Machine-learning estimates, not calculations

[ML-HSE06] rhombohedral LaAlO3 (space group R-3c), Ga_O-Mg_Al pair (remark: shallow levels aren't counted): -2/-3 transition level relative to the CBM (downward) = 0.68 eV
[estimated r2SCAN] TiC, Pd_Ti-V_Ti pair, rock-salt: rate-limiting migration barrier = 4.92 eV
[ML-HSE06] HfO2 (space group Pca21), Be_Hf-W_Hf complex: binding energy (positive if they attract) (Fermi level at the host's own trapped hole's level) = 0.35 eV
[ML-predicted HSE06] α-quartz SiO2, Ca substituting for Si paired with a N_i interstitial: pair binding energy at total charge 0 = 3.44 eV
[ML-predicted HSE06] 4H-SiC, Cl_C-Sc_Si pair: binding energy (positive if they attract) (Fermi level at the valence band's top) = 1.81 eV
[ML-predicted HSE06] monoclinic ZrO2 (space group P21/c), Sb_Zr-Sc_Zr pair: E_B (neutral) = 3.55 eV
[ML-r2SCAN] hcp Co, Cr_Co bound to a nearest-neighbour Co vacancy: migration barrier = 0.77 eV
[estimated r2SCAN] Nb (space group Im-3m), Nb-site Hf with an adjacent Nb vacancy, bcc: hopping barrier for long-range diffusion = 1.04 eV